Rough figures, taken from calculations and perturbed at random

BeO, Ca interstitial [+2], wurtzite by approximate r2SCAN (remark: r2SCAN's barrier changed by +0.30 eV from the smaller supercell to the larger, so it may not be converged in the cell's size) → activation energy for migration (within the (0 0 1) plane) 1.88 eV
HfO2 (space group Pca21), C substituting for O as a nearest neighbour of the C_O substitutional defect by approximate HSE06 (remark: the host may rearrange around C_O–C_O(+6); C_O–C_O(+6) may not be converged; C_O–C_O(+4) may not be converged; a level of C_O–C_O may be missing) → transition level above valence band (+6/+4) 1.8 eV
hexagonal BN, vacancy on the B sublattice and the Al_B substitutional defect side by side by approximate HSE06 (remark: Al_B–v_B(-2) has rearranged away from the named sites; Al_B–v_B(-3) has rearranged away from the named sites; Al_B–v_B(-3) may not be converged) → (-2/-3) level measured from the valence band maximum 4.94 eV
SiC (space group F-43m), interstitial platinum diffusion, 3C, charge 0 by approximate HSE06 → kinetic barrier to long-range diffusion (in all three dimensions) 2.37 eV
bixbyite In2O3, -3 state of Ga_In with a neighbouring V_In by approximate HSE06 → diffusion barrier (in all three dimensions) 2.26 eV
hexagonal GaN, Li-on-Ga substitution immediately neighbouring C on the N sublattice by approximate HSE06 (remark: C_N–Li_Ga can rearrange into a lower defect) → transition level above valence band (+1/-2) 1.54 eV
α-Al2O3 (space group R-3c), Mg_Al-V_O complex by approximate HSE06 (remark: at or just beyond a band edge in HSE06) → thermodynamic -1/-3 level above the valence band 8.02 eV
monoclinic ZrO2, Y on Zr's site next to a vacancy of O by approximate HSE06 (remark: the host may rearrange around Y_Zr(+1)) → binding energy (positive if they attract) (Fermi level at the host's own trapped hole's level) 0.07 eV
HfZrO4 (space group Pc), first-neighbour pair formed by the Sc_Hf substitutional defect and a single La atom replacing Zr, an ordered alloy by approximate HSE06 → association energy for La_Zr(0) + Sc_Hf(0) → La_Zr–Sc_Hf(0) 1.07 eV
diamond cubic Si (space group Fd-3m), Bi_Si-Te_Si pair by approximate HSE06 → binding energy when E_F lies at mid-gap 0.4 eV
zinc-blende AlAs, Si-on-Al substitution directly beside a single Si atom replacing Al by approximate HSE06 → binding energy for Si_Al(+1) + Si_Al(+1) → Si_Al–Si_Al(+2) 0.15 eV
WC-type TaN, W_Ta bound to a nearest-neighbour Ta vacancy by approximate r2SCAN → hopping barrier for long-range diffusion (along [0 0 1]) 3.72 eV
α-quartz SiO2 (space group P3221), C_O substitutional defect paired with substitutional Zr on the Si site at nearest-neighbour distance by approximate HSE06 (remark: C_O–Zr_Si(-2) has rearranged away from the named sites) → binding energy (positive if they attract) (C_O(-2) + Zr_Si(0) → C_O–Zr_Si(-2)) 1.74 eV
InGaZnO4 (space group P2/m), Si on Ga's site next to a vacancy of In, an ordered alloy by approximate HSE06 (remark: Si_Ga–v_In(+2) can rearrange into a lower defect; the host may rearrange around Si_Ga–v_In(+2); a lower state of Si_Ga–v_In(+2) may be missing; Si_Ga–v_In can rearrange into a lower defect; the host may rearrange around v_In(0)) → binding energy (positive if they attract) (Fermi level at the valence band's top) 0.83 eV
bixbyite Sc2O3, vacancy of Sc next to interstitial H by approximate HSE06 → binding energy associated with v_Sc(-3) + H_i(+1) → v_Sc–H_i(-2) 1.63 eV
beta-Si3N4, complex of B at a Si site and C in place of one N atom by approximate HSE06 → E(0/-1) − E_VBM 2.31 eV